Surrogate-model predictions.

Crystal	Theory	Remark	Result
Ag$_2$ZnSnS$_4$(001) (I-42m)/Sc$_2$O$_3$(110) (Ia-3) interface	ML-r2SCAN+rVV10 with HSE06 band edges	-	band offset VBM(Ag$_2$ZnSnS$_4$) − VBM(Sc$_2$O$_3$) 1.70 eV
La$_2$O$_3$(01-11) (P-3m1)/TlErS$_2$(0001) (R-3m) interface	ML-r2SCAN+rVV10 with HSE06 band edges	4f levels left out	band offset VBM(La$_2$O$_3$) − VBM(TlErS$_2$) -2.12 eV
Fm-3m MgO(100) on Fm-3m PbTe(100)	ML-r2SCAN+rVV10 with HSE06 band edges	-	band offset VBM(MgO) − VBM(PbTe) -1.82 eV
Si(100) (Fd-3m)/Bi$_4$Si$_3$O$_{12}$(110) (I-43d) interface	ML-r2SCAN+rVV10 with HSE06 band edges	-	band offset VBM(Si) − VBM(Bi$_4$Si$_3$O$_{12}$) 2.52 eV
InF$_3$(10-14) (R-3c)/LuVO$_4$(100) (I4$_1$/amd) interface	ML-r2SCAN+rVV10 with HSE06 band edges	-	band offset VBM(InF$_3$) − VBM(LuVO$_4$) -2.11 eV
Ca$_3$SiO(100) (Pnma)/GeSb$_2$Te$_4$(0001) (R-3m) interface	ML-r2SCAN+rVV10 with HSE06 band edges	-	band offset VBM(Ca$_3$SiO) − VBM(GeSb$_2$Te$_4$) 0.55 eV
LaGaO$_3$(110) (Pnma)/Ge$_2$Sb$_2$Te$_5$(0001) (P-3m1) interface	ML-r2SCAN+rVV10 with HSE06 band edges	-	band offset VBM(LaGaO$_3$) − VBM(Ge$_2$Sb$_2$Te$_5$) -2.61 eV
ScPdSb(110) (F-43m)/LiCl(100) (Fm-3m) interface	ML-r2SCAN+rVV10 with HSE06 band edges	-	band offset VBM(ScPdSb) − VBM(LiCl) 4.94 eV
NdNbO$_4$(110) (C2/c)/MnO$_2$(110) (P4$_2$/mnm) interface	ML-r2SCAN+rVV10 with HSE06 band edges	4f levels left out	band offset VBM(NdNbO$_4$) − VBM(MnO$_2$) 0.47 eV
Pb$_2$OClF(010) (Cmme)/BaO(100) (Fm-3m) interface	ML-r2SCAN+rVV10 with HSE06 band edges	-	band offset VBM(Pb$_2$OClF) − VBM(BaO) -2.48 eV
SrCN$_2$(11-20) (R-3m)/Cu$_2$CdGeTe$_4$(110) (I-42m) interface	ML-r2SCAN+rVV10 with HSE06 band edges	-	band offset VBM(SrCN$_2$) − VBM(Cu$_2$CdGeTe$_4$) -1.29 eV
F-43m CdS(110) on C2/c ZrMo2O8(001)	ML-r2SCAN+rVV10 with HSE06 band edges	-	band offset VBM(CdS) − VBM(ZrMo$_2$O$_8$) 2.30 eV
InSe(0001) (P-6m2)/SrMg$_2$Sb$_2$(0001) (P-3m1) interface	ML-r2SCAN+rVV10 with HSE06 band edges	-	band offset VBM(InSe) − VBM(SrMg$_2$Sb$_2$) -1.44 eV
GeO$_2$(100) (P4$_2$/mnm)/AlSb(110) (F-43m) interface	ML-r2SCAN+rVV10 with HSE06 band edges	-	band offset VBM(GeO$_2$) − VBM(AlSb) -3.34 eV
Amm2 La4O4Se3(110) on Fd-3m Ge(100)	ML-r2SCAN+rVV10 with HSE06 band edges	-	band offset VBM(La$_4$O$_4$Se$_3$) − VBM(Ge) -1.58 eV
SrCl$_2$(111) (Fm-3m)/Si(110) (Fd-3m) interface, lattice match 2	ML-r2SCAN+rVV10 with HSE06 band edges	-	band offset VBM(SrCl$_2$) − VBM(Si) -3.55 eV